The numbers that follow are not calculations or measurements: all are machine-learned estimates of what the specified method would give. Some random noise has been added.

In surrogate r2SCAN+rVV10, the relaxed separation work (lower of the values for leaving the impurity on the film or on the substrate) associated with the Ag(001)/SiO2(0001) (quartz structure) boundary decorated with S at an areal density of 8.8 nm^-2 (remark: this method failed a lab check: a work of adhesion's change between two substrates) is 0.3 J m-2.
The table lists the surrogate r2SCAN relaxed adhesion energy (work per area to split the interface, minimized over which surface keeps the impurity) for Bi(0001) deposited over C at a dose of 5.3e14 cm^-2 on WO3(-101) (monoclinic tungsten trioxide type) (remark: not checked against measurements) as 0.1 J m-2.
Applied to the Pd(001)/PtCoO2(11-20) (delafossite type) junction incorporating an amount of Mn equivalent to 0.55 ML (remark: not checked against measurements), surrogate r2SCAN gives the impurity-modified work of separation as 2.52 J m-2.
Estimated work of separation (relaxed, with the impurity staying on whichever surface gives the lower energy) for a film of Au(111) on Co-terminated CoSi(111) (FeSi type) with a sheet density of 5.0e14 C atoms per cm² at the interface (remark: this method has passed no lab check, and failed one on pairs that react) (surrogate r2SCAN+rVV10): 2.1 J m-2.
According to surrogate r2SCAN+rVV10, the relaxed separation energy per unit area for an overlayer of Ru(0001) on Sr-terminated SrSnO3(010) (orthorhombic perovskite type) with S at an areal density of 12.3 nm^-2 at the buried interface (remark: this method failed a lab check: a work of adhesion's change between two substrates) equals 0.9 J m-2.
In surrogate r2SCAN, the relaxed separation work (lower of the values for leaving the impurity on the film or on the substrate) associated with the Sb(0001)/B-terminated ScB2(11-21) (aluminium diboride type) stack with Ti impurities at 9.5e14 cm⁻² between the layers (remark: not checked against measurements) is about 2.5 J m-2.
Question: For the Sn(100)/Co-terminated CoSi(111) (FeSi type) interface with a sheet density of 4.5e14 C atoms per cm² (remark: this method has passed no lab check, and failed one on pairs that react), what is the relaxed work of separation in surrogate r2SCAN+rVV10? Answer: 1.6 J m-2.
System: an interface holding 3.2e14 atoms/cm² of Zr between Cd(0001) and BaWO4(001) (scheelite type) (remark: this method failed a lab check: a work of adhesion's change between two substrates); functional: surrogate r2SCAN+rVV10; relaxed work of separation: 0.8 J m-2.
